Estimated by a model fitted to DFT

surrogate r²SCAN+rVV10 run on CdTe(110) [F4̄3m] on top of Ba₃V₂O₈(011̄2) [R3̄m] finished: work of separation = 0.39 J/m²
surrogate r²SCAN+rVV10 run on W₅Si₃(100) [I4/mcm] on top of LaPb₃(100) [Pm3̄m] finished: work of separation = 2.14 J/m²
surrogate r²SCAN+rVV10 run on Y₃Ge₅(011) [Fdd2] on top of Al₂O₃(112̄3) [R3̄c] (remark: this method failed a lab check: work of separation) finished: work of separation = 1.65 J/m²
surrogate r²SCAN+rVV10 run on YCu₅(0001) [P6/mmm] on top of BaMoO₃(111) [Pm3̄m] finished: work of separation = 2.45 J/m²
surrogate r²SCAN+rVV10 run on PdCu₃(110) [Pm3̄m] on top of TiAl(101) [P4/mmm] finished: work of separation = 3.87 J/m²
surrogate r²SCAN+rVV10 run on P4/mmm PdHg(111) on F-43m GaSb(100) (remark: this method failed a lab check: work of separation) finished: work of separation = 1.81 J/m²
surrogate r²SCAN+rVV10 run on Mg(0001)/ZnGa₂O₄(001) (spinel type) (remark: this method failed a lab check: a work of adhesion's change between two substrates) finished: work of separation = 1.24 J/m²
surrogate r²SCAN+rVV10 run on Ta₂GaC(0001) [P6₃/mmc] on top of TaC(100) [Fm3̄m] finished: work of separation = 3.97 J/m²
surrogate r²SCAN+rVV10 run on Pm-3m LuMg(111) on Fmmm Cs2P3(001) (remark: this method failed a lab check: work of separation) finished: work of separation = 0.26 J/m²
surrogate r²SCAN+rVV10 run on Fe₃Al₂Si₄(010) [Cmcm] on top of SrBi₂O₄(100) [C2/m] (remark: this method failed a lab check: work of separation) finished: work of separation = 1.14 J/m²
surrogate r²SCAN+rVV10 run on P3221 SiO2(10-10) on Pnma TlAgTe(100) finished: work of separation = 1.16 J/m²
surrogate r²SCAN+rVV10 run on VRh₃(111) [Pm3̄m] on top of Cs₂GeF₆(111) [Fm3̄m] (remark: this method failed a lab check: work of separation) finished: work of separation = 0.35 J/m²
surrogate r²SCAN+rVV10 run on In(110) [I4/mmm] on top of NbAs(001) [I4₁md] finished: work of separation = 3.06 J/m²
surrogate r²SCAN+rVV10 run on Ba(110)/WO₃(001) (monoclinic tungsten trioxide type) (remark: this method failed a lab check: a work of adhesion's change between two substrates) finished: work of separation = 2.57 J/m²
surrogate r²SCAN+rVV10 run on I-42m V3S(100) on Fm-3m TiC(100) finished: work of separation = 2.88 J/m²
surrogate r²SCAN+rVV10 run on P-3m1 Ag2BaS2(10-11) on Pnnm FeAs2(101) finished: work of separation = 0.78 J/m²
surrogate r²SCAN+rVV10 run on ScRh₃(100) [Pm3̄m] on top of Cs(100) [Im3̄m] finished: work of separation = 1.44 J/m²
surrogate r²SCAN+rVV10 run on HfSi₂(021) [Cmcm] on top of SrZn₂As₂(0001) [P3̄m1] (remark: this method failed a lab check: work of separation) finished: work of separation = 1.06 J/m²
surrogate r²SCAN+rVV10 run on Ta₂N(101̄0) [P3̄1m] on top of Ni(111) [Fm3̄m] finished: work of separation = 4.08 J/m²
surrogate r²SCAN+rVV10 run on Ir(111) [Fm3̄m] on top of Y₄C₅(010) [Pbam] finished: work of separation = 3.98 J/m²
surrogate r²SCAN+rVV10 run on Au(100) [Fm3̄m] on top of As₂SO₆(001) [P2₁2₁2] (remark: this method failed a lab check: work of separation) finished: work of separation = 0.38 J/m²
surrogate r²SCAN+rVV10 run on RuO₂(110) [P4₂/mnm] on top of LaRu₂(100) [Fd3̄m] finished: work of separation = 3.59 J/m²
surrogate r²SCAN+rVV10 run on TiAl(001) [P4/mmm] on top of YSi₂(101̄1) [P6/mmm] finished: work of separation = 3.4 J/m²
surrogate r²SCAN+rVV10 run on TaSb₂(101̄) [C2/m] on top of Ta₂N(0001) [P3̄1m] finished: work of separation = 2.65 J/m²
surrogate r²SCAN+rVV10 run on Fm-3m Rb2S(110) on I41/a CaMoO4(001) finished: work of separation = 0.48 J/m²
surrogate r²SCAN+rVV10 run on Fm-3m ZrC(100) on F-43m CdS(110) (remark: this method failed a lab check: work of separation) finished: work of separation = 0.75 J/m²
surrogate r²SCAN+rVV10 run on Fm-3m GeTe(110) on Cmce Ba2PdF6(100) finished: work of separation = 0.31 J/m²
surrogate r²SCAN+rVV10 run on TiSi₂(001) [Cmcm] on top of Ti₈Se₃(201̄) [C2/m] finished: work of separation = 3.64 J/m²
surrogate r²SCAN+rVV10 run on Bi(011̄2) [R3̄m] on top of Cu₂SnTe₃(010) [Imm2] finished: work of separation = 0.35 J/m²
surrogate r²SCAN+rVV10 run on Ti₃AlC(100) [Pm3̄m] on top of ZnGeAs₂(110) [I4̄2d] (remark: this method failed a lab check: work of separation) finished: work of separation = 2.22 J/m²
surrogate r²SCAN+rVV10 run on ScB₁₂(100) [Fm3̄m] on top of GaN(101̄0) [P6₃mc] (remark: this method failed a lab check: work of separation) finished: work of separation = 2.86 J/m²
surrogate r²SCAN+rVV10 run on Ima2 Sr2In2O5(100) on R3m GeTe(11-20) finished: work of separation = 1.77 J/m²